{"compound": "Ra9Ta6Be2CdO27", "space_group": "P-1", "system": "interstitial H atom (H_{i})", "method": "ML-r2SCAN with HSE06 band edges", "remark": "further charges may be stable", "(0/1+) CTL above the VBM [eV]": 3.9}
{"compound": "MgTa/amorphous HfSiO4 gate stack", "method": "ML-r²SCAN", "remark": "a learned potential made the glass; this method failed a lab check", "EWF [eV]": 3.7}
{"compound": "Zr0.46Ta0.42Ni0.12 metallic glass", "method": "ML-r²SCAN", "remark": "a learned potential made the glass", "formation energy [eV atom⁻¹]": 0.1}
{"compound": "amorphous Sb13Ge12As62Se13", "method": "ML-r2SCAN+D3", "remark": "a learned potential made the glass", "estimated bandgap energy with band tails omitted [eV]": 1.3}
{"compound": "Ca3Mn2O8", "space_group": "R-3m", "system": "neutral Ca vacancy, Ca-rich", "method": "ML-r2SCAN+U", "ΔE_f [eV]": 8.5}
{"compound": "TiO2", "space_group": "Fm-3m", "system": "(111)-oriented surface", "method": "ML-r2SCAN+rVV10", "valence band maximum below the vacuum level [eV]": 7.4}
{"compound": "Zn2MoO5", "space_group": "Pnma", "method": "ML-r²SCAN", "mean κ_lat at room temperature with no phonon–isotope scattering (r2SCAN phonon BTE) [W m⁻¹ K⁻¹]": 1.6}
{"compound": "tetragonal Ta2Ni(110)/tetragonal CuGaTe2(110) Schottky contact", "method": "ML-r2SCAN+rVV10 with HSE06 band edges", "remark": "this method failed a lab check", "Φ_Bn [eV]": 0.7}
{"compound": "a-SiO2/a-HfO2 interface with Gd–Sn oxide interlayer (cation ratio 50:50)", "method": "ML-r²SCAN", "remark": "a learned potential made the glass; this method failed a lab check; the HfO2 is largely crystalline", "ΔVt [V]": -0.23}
{"compound": "TaCo2Au2", "space_group": "C2/m", "method": "ML-r²SCAN", "estimated E_gap [eV]": 0.0}
{"compound": "a-Si0.73P0.2B0.07O2.065", "method": "ML-r2SCAN+rVV10", "remark": "a learned potential made the glass", "formation energy [eV atom⁻¹]": -2.8}
{"compound": "Ta3S", "space_group": "I-42m", "method": "ML-r²SCAN", "room-temperature resistivity [μΩ-cm]": 188}
{"compound": "TiN/amorphous HfO2 gate stack", "method": "ML-r²SCAN", "remark": "a learned potential made the glass", "work of separation with slabs frozen at the interface geometry [J/m2]": 2.2}
{"compound": "La5Y5Co4", "space_group": "C2/c", "method": "ML-r²SCAN", "estimated E_gap [eV]": 0.0}
{"compound": "YCuSe2", "space_group": "P21/c", "method": "ML-r²SCAN", "formation enthalpy [eV atom⁻¹]": -1.4}
{"compound": "K4Be6AlCr5Se16", "space_group": "P2/c", "method": "ML-r²SCAN", "remark": "without LO-TO splitting", "ω_max(Γ) [1/cm]": 561}
{"compound": "Sr3Ga3N5", "space_group": "P-1", "method": "ML-r²SCAN", "remark": "without LO-TO splitting", "ω_max(Γ) [1/cm]": 695}
{"compound": "amorphous Sn50In26Hf13Ga11 oxide", "method": "ML-r2SCAN+rVV10", "remark": "a learned potential made the glass", "formation energy [eV atom⁻¹]": -2.1}
{"compound": "PbZrO3/AgNbO3 on Sr0.5Ca0.5HfO3(001)", "method": "an ML model of a dielectric-dependent hybrid + SOC", "remark": "this method failed a lab check", "conduction band lineup (AgNbO3 measured from PbZrO3) [eV]": -1.2}
{"compound": "BOF", "space_group": "R-3m", "method": "ML-HSE", "estimated E_gap [eV]": 9.1}
{"compound": "a-Al0.44Hf0.3Si0.26O1.78", "method": "ML-r2SCAN with HSE06's shift", "remark": "a learned potential made the glass; this method failed a lab check", "estimated Tauc optical gap [eV]": 6.0}
{"compound": "Li3CeZr2S6", "space_group": "C2/m", "system": "(20-1) surface", "method": "ML-r²SCAN", "DFT-r2SCAN adsorption energy of atomic nitrogen [eV]": 0.1}
{"compound": "Cs2K2PtO4", "space_group": "C2/m", "method": "ML-HSE", "estimated E_gap [eV]": 1.5}
{"compound": "HfTa2Ag4F18", "space_group": "Pmm2", "method": "ML-HSE", "estimated E_gap [eV]": 4.5}
{"compound": "Dion–Jacobson layered perovskite RbLaNb2O7", "space_group": "P4/mmm", "system": "(111)-oriented surface", "method": "ML-r2SCAN+rVV10", "valence band maximum below the vacuum level [eV]": 5.7}
{"compound": "a-Si0.46Zr0.32Te0.15Zn0.07O1.93", "method": "ML-r2SCAN+rVV10", "remark": "a learned potential made the glass", "ρ [g/cm^3]": 3.9}
{"compound": "Cs9MgW5TcO24", "space_group": "P1", "method": "ML-GW (G0W0@r2SCAN)", "estimated E_gap [eV]": 5.8}
{"compound": "LaCuGe", "space_group": "P63/mmc", "system": "(10-10) surface", "method": "ML-r²SCAN", "electron work function [eV]": 2.6}
{"compound": "Am2GeO5", "space_group": "P-1", "method": "ML-GW (G0W0@r2SCAN)", "estimated E_gap [eV]": 2.2}
{"compound": "Mg8Te7S", "space_group": "P-43m", "method": "ML-r2SCAN and r2SCAN+rVV10", "electronic part of the relative permittivity (ε_el)": 4.9}
{"compound": "ML PdSe2 on a VSe2 electrode", "method": "ML-r2SCAN+rVV10", "unrelaxed interfacial cleavage energy [J/m2]": 0.3}
{"compound": "Tl3SbS4", "space_group": "P-1", "system": "(100)-oriented surface", "method": "ML-r²SCAN", "valence band maximum below the vacuum level [eV]": 5.3}